All results below come from a machine-learned surrogate that estimates what the named method would give; none is a calculation or measurement. Some random noise has been added.

Here the best-site segregation energy for F at an interstitial site at an interface site in the a-SrO/SiGe (100) stack (remark: an idealized interface; a learned potential made the glass) is given by ML-predicted r2SCAN as about -1.4 eV.
At the ML-predicted HSE06 level, the complex binding energy for neutral pair from neutral constituents (> 0 is attractive) for Bi on O's site next to interstitial vanadium in cubic Sc2O3 (Ia-3) is 2.8 eV.
At the ML-predicted r2SCAN level, the segregation energy (energy change on moving the dopant from inside the semiconductor to its most stable interface site) for an interface between Er3Si5 and Si (110) containing the Zn-on-Si substitution (remark: an idealized interface) is -2.1 eV.
In the case of a single Mn interstitial held at a cluster of one Mg substituted next to a vacancy in diamond cubic elemental silicon (Fd-3m), the incremental binding energy (separate cluster and interstitial minus the combined complex, all neutral) from ML-predicted HSE06 is 2.3 eV.
According to ML-predicted HSE06, the Eb for neutral pair from neutral constituents (positive = bound) for N on O's site next to interstitial Pd in hexagonal La2O3 (P-3m1) equals 3.4 eV.
[ML-predicted r2SCAN] The energy of segregation (dopant at the optimal interface site minus dopant in the semiconductor) for Sb occupying one Si site at the interface between Nb3Ga and Si (111) (remark: an idealized interface) is -0.9 eV.
If you need the binding energy for the nearest-neighbour configuration of an added Zn atom on top of the layer and Be occupying one Te site in single-layer MoTe2 (remark: all defects neutral), ML-predicted HSE06 gives 1.4 eV.
Next is an overlayer of Sb (0001) on B-terminated ScB2 (11-21) with 13.4 atoms/nm² of Cl at the buried interface (remark: not checked against measurements), where ML-predicted r2SCAN puts the relaxed work of separation at about 0.8 J/m2.
In the case of the dopant-decorated vacancy Mg2Sn2V in diamond-cubic Ge, the overall cluster binding energy (all species neutral, positive when more stable than the fully separated parts) from ML-predicted HSE06 is 3.9 eV.
In this work, the pairwise binding energy for a complex of F occupying one Se site and Br occupying one Se site at nearest-neighbour separation in single-layer MoSe2 (remark: all defects neutral) at the ML-predicted HSE06 level is about 0.9 eV.
